Estimated by a model fitted to DFT

hexagonal Mg (10-10)/body-centered cubic W (110) by ML-estimated r²SCAN+rVV10 -> work per unit area to separate the interface into two free surfaces 2.92 J/m²
cubic CoSi (110)/B2 TmTl (110) by ML-estimated r²SCAN+rVV10 -> work per unit area to separate the interface into two free surfaces 2.58 J/m²
orthorhombic Nb2B3 (010)/body-centered cubic Ta (110) by ML-estimated r²SCAN+rVV10 -> work per unit area to separate the interface into two free surfaces 4.43 J/m²
cubic V3Ge (100)/tetragonal TaP (001) by ML-estimated r²SCAN+rVV10 -> work per unit area to separate the interface into two free surfaces 5.46 J/m²